| Compound | Space group | Case | Theory | Remark | Result |
|---|---|---|---|---|---|
| NaLi₇Ni₈O₈ | No. 9 | Ni-on-Li antisite defect (NiLi), in the growth that favours it most | ML-r²SCAN with HSE06 band edges | further charges may be stable | formation energy at the VBM for charge state 0 1.1 eV |
| YNb3O6 | P6322 | - | ML-r²SCANh | - | net magnetic moment μ 0.00 μB per atom |
| LiInCuAgCl₈ | No. 15 | - | ML-r²SCAN+rVV10 shifted to the HSE06 gap | - | η_max of an ideal 0.5 μm thick solar cell (direct transitions only) 30 % |
| calcium fluorobromide (CaBrF) | No. 129 | - | ML-r²SCAN and r²SCAN+rVV10 | - | highest polar LO phonon frequency 432 cm⁻¹ |
| TiNb₃B₄ | No. 25 | - | ML-r²SCAN+rVV10 | - | Young's modulus E 510 GPa |
| Tl₂Sb₄Se₇ | No. 14 | - | ML-r²SCAN+rVV10 | - | E(VB) − E(VB−1) 0.00 eV |
| yttrium oxyfluoride (YOF) | No. 61 | - | ML-r²SCAN and r²SCAN+rVV10 | - | clamped-ion polarisability 4.0 Å³ per formula unit |
| La₈Nb₂BiSe₈ | No. 189 | - | ML-DFT (r2SCAN) | - | imaginary part of the interband dielectric function at 0.75 eV 20 |
| tetragonal ZnP₂(001)/orthorhombic Sb₂Se₃(100) interface | - | - | ML-r²SCAN+rVV10 | - | shortest distance across the interface 2.5 Å |
| CuCoTe₄ | No. 12 | - | ML-DFT (r2SCAN) | - | imaginary part of the interband dielectric function at 0.5 eV 42 |
| Hf₄H₄CuN₃O₃ | No. 62 | - | ML-r²SCAN+rVV10 | - | DOS effective mass md* of the conduction band 2.3 m_e |
| Ho₄Zn₂SO₇ | No. 12 | - | ML-DFT (r2SCAN) | - | frequency of the uppermost LO branch as q → 0 677 cm⁻¹ |
| barium carbide (BaC₂) | No. 10 | - | ML-DFT (r2SCAN) | - | volume 23 Å³/atom |
| SrCsScTe₂Se | No. 63 | - | ML-r²SCAN+rVV10 | - | effective mass of holes in the c direction 1.1 m_e |
| Mg₂₈Ti₂MnV₅O₄₀ | No. 2 | - | ML-hybrid DFT (HSE06) | - | real part of the refractive index 1.9 |
| La₄TaCu₅ | No. 79 | - | ML-DFT (r2SCAN) | - | AU 0.6 |
| FeCu₄Ni₂Pt₇ | No. 12 | - | ML-DFT (r2SCAN) | - | plasmonic quality factor −ε1/ε2 at 633 nm 0.5 |
| CdAgNbS₄ | No. 2 | - | ML-r²SCAN+rVV10 shifted to the HSE06 gap | - | η_max of an ideal 0.5 μm thick solar cell (direct transitions only) 16 % |
| Al₉Co₂Os₂ | No. 51 | - | ML-DFT (r2SCAN) | - | largest spin magnetic moment in an atom-centered sphere 0.5 μB |
| CuAg₃As₂₀S₃₂ | No. 5 | - | ML-r²SCAN + SOC | - | electronic band gap at the r2SCAN+SOC level 0.8 eV |
| Ca₂InSbN₄ | No. 31 | - | ML-r²SCAN+rVV10 | - | Young's modulus E 95 GPa |
| C10H20CaN2O8S2 | P-1 | - | ML-r²SCAN+rVV10 | - | F_vib(50 K) 204 meV atom⁻¹ |
| Cd₄TeSe₂S | No. 121 | - | ML-r²SCAN+rVV10 and r²SCAN | - | highest polar LO phonon frequency 278 cm⁻¹ |
| Nb2As3 | P-6m2 | - | ML-DFT (r2SCAN) | - | imaginary part of the interband dielectric function at 3 eV 18 |